Estimates for ideal, clean interfaces

| crystal | theory | remark | W_sep [J m-2] |
|---|---|---|---|
| trigonal InSiTe₃(0001) with a rhombohedral RbHoS₂(0001) overlayer | estimated r2SCAN+rVV10 | - | 0.27 |
| α-NdB₃O₆(101̄) with a tetragonal ThOSe(001) overlayer | estimated r2SCAN+rVV10 | - | 0.39 |
| L12 CuAu₃(110) with a monoclinic Pt₃Si(101̄) overlayer | estimated r2SCAN+rVV10 | - | 2.79 |
| I41md NbP(001) on Ibam Ba2ZnAs2(010) | estimated r2SCAN+rVV10 | this method failed a lab check: work of separation | 1.64 |
| orthorhombic Sc₂S₃(001) with a tetragonal FePt(100) overlayer | estimated r2SCAN+rVV10 | this method failed a lab check: work of separation | 1.73 |
| tetragonal SrCu₂O₂(100) with a bcc W(110) overlayer | estimated r2SCAN+rVV10 | this method failed a lab check: work of separation | 2.12 |
| hexagonal Y₅Ge₃(0001) with a fcc Al(111) overlayer | estimated r2SCAN+rVV10 | - | 1.93 |
| hexagonal Ti₅Si₃(101̄0) with a CaCu5-type YCo₅(101̄0) overlayer | estimated r2SCAN+rVV10 | - | 4.89 |
| orthorhombic LaYO₃(100) with an orthorhombic Zn₂SnO₄(010) [spinel (110)] overlayer | estimated r2SCAN+rVV10 | - | 2.2 |
| P4/mmm MnPt(110) on F-43m ZnS(110) | estimated r2SCAN+rVV10 | this method failed a lab check: work of separation | 1.24 |
| P6422 TaSi2(0001) on F-43m CuI(111)B | estimated r2SCAN+rVV10 | this method failed a lab check: work of separation | 1.42 |
| Ce(001) on a C-terminated WC(0001) substrate | estimated r2SCAN+rVV10 | this method has passed no lab check, and failed one on pairs that react | 6.13 |